# Values estimated by a neural network for possibly hypothetical materials (not calculations)

We ran ML-r2SCAN+U shifted to the HSE06 gap on orthorhombic CaP2O5 (Pmmn) and found that its estimated onset above band gap is 0.254 eV.
We ran ML-r2SCAN shifted to the HSE06 gap on rhombohedral Rb2KSbF6 (R3) and found that its estimated onset above band gap is 0.068 eV.